Machine-learning estimates, not calculations

formula & functional & remark & result \\
\hline
P31c Si3N4(10-10) on R-3 ZnSnF6(01-12) & surrogate r2SCAN+rVV10 & - & work per unit area to separate the interface into two free surfaces 1.29 J m⁻² \\
copper germanide (001) on Ti$_{3}$AlN (100) & surrogate r2SCAN+rVV10 & - & work per unit area to separate the interface into two free surfaces 2.96 J m⁻² \\
Cu3Au(111) on TiSi2(010) (C49 structure) & surrogate r2SCAN+rVV10 & this method has passed no lab check, and failed one on pairs that react & reversible work per unit area to separate the interface into two free surfaces 2.89 J m⁻² \\
Pm-3m UO3(110) on Fddd Ag2SO4(011) & surrogate r2SCAN+rVV10 & - & work per unit area to separate the interface into two free surfaces 0.97 J m⁻² \\